# Values estimated by a neural network for possibly hypothetical materials (not first-principles results)

Calculations on Pm-3m BaZrO3(110) on P4/nmm SnO(001) with ML-r2SCAN+rVV10 with HSE06 band edges yield a valence band offset (BaZrO3 relative to SnO) of -2.9 eV.
With ML-r2SCAN meta-GGA, we obtain for Sr2SnO4 [Imma, orthorhombic] an ε(0) of 11.
With ML-r2SCAN+rVV10, we obtain for Na(110) on Y2SiO5(−111) (X2 oxyorthosilicate structure) (remark: this method failed a lab check) a work of separation of 0.7 J/m^2.
With ML-r2SCAN+rVV10 with HSE06 band edges, we obtain for a Sb2Te(0001) contact to Ba2ZnO3(001) (remark: this method failed a lab check) an n-type barrier height of 2.1 eV.
Calculations on Ba2HfOF6 [Cc, monoclinic] with ML-GW (G0W0@r2SCAN) yield an estimated bandgap energy of 9.5 eV.
Calculations on an oxygen-site vacancy in SnGeNb2(PO4)6 [R3, rhombohedral] with ML-r2SCAN with HSE06 band edges (remark: further charges may be stable) yield a (+/0) thermodynamic transition level above the valence band edge of 3.4 eV.
With ML-r2SCAN with HSE06's shift, we obtain for a-S69Fe18Ge13 (remark: a learned potential made the glass; this method failed a lab check) an estimated Tauc optical gap of 2.0 eV.
With ML-r2SCAN+rVV10 with HSE06 band edges, we obtain for the NiAl(110)/thortveitite-type Y2Si2O7(110) interface an n-type barrier height of 2.3 eV.
With ML-r2SCAN+rVV10, we obtain for Ag2In2TeS3 [C2, monoclinic] a CBM effective mass of 0.12 m_e.
Calculations on MgHfNiRh [F-43m, cubic] with ML-r2SCAN meta-GGA yield a modulus of elasticity in shear of 43 GPa.
Calculations on the Y3Ge5/6H-SiC(000-1) metal-semiconductor junction with ML-r2SCAN meta-GGA yield an interfacial energy σ of 1.6 J/m^2.
Calculations on a (100)-oriented Sc3MoC4 surface [Immm, orthorhombic] with ML-r2SCAN meta-GGA yield a work function φ of 3.6 eV.
With ML-r2SCAN meta-GGA, we obtain for LiMg4HoF12 [I41md] (remark: 4f levels left out) an estimated bandgap energy of 7.6 eV.
With ML-r2SCAN with hybrid band edges, we obtain for a Ti0.9Ta0.1O2.05/single-layer MoS2 stack (remark: a learned potential made the glass; this method failed a lab check) an electron injection barrier of 0.5 eV.
With ML-DFT-LDA, we obtain for the (110) surface of CeNiGa3 [I4mm] a γ_surf of 1.5 J/m^2.
Calculations on ThPd5Ga2 [I4/mmm, tetragonal] with ML-r2SCAN meta-GGA yield a resistivity ρ at 300 K of 18 uOhm cm.